ML-r2SCAN gives the (110) surface of CuPd5Te8 (#216) a surface energy per unit area of 0.4 J/m².

ML-r2SCAN+rVV10 predicts that glassy GeSeS (atomic ratio Ge:Se:S = 4:4:92) (remark: a learned potential made the glass) has a Young's modulus (Y) of 11 GPa.

ML-r2SCAN gives the (31-1) surface of Ag5SbO5 (C2/m) (from the bulk band edges) an ionization energy of 5.6 eV.

ML-r2SCAN+rVV10 predicts that C3H3CsN2O3S (#14) has an average electron effective mass of 4 mₑ.

ML-r2SCAN+rVV10 with HSE06 band edges gives orthorhombic K2PtS2(001) on top of TiO2(100) (P4_2/mnm) a ΔEv (film relative to the substrate) of 2.5 eV.

ML-r2SCAN+rVV10 predicts that Ca2Pt (Pnma) has a ħω_p of 2.7 eV.

ML-r2SCAN+rVV10 with HSE06 band edges gives the Ti(0001)/HfSiO4(101) interface an electron Schottky barrier of 2.5 eV.

ML-r2SCAN gives a dilute Au impurity in rhenium (Re) (#194) a solution enthalpy referenced to the pure solute element of 1.2 eV.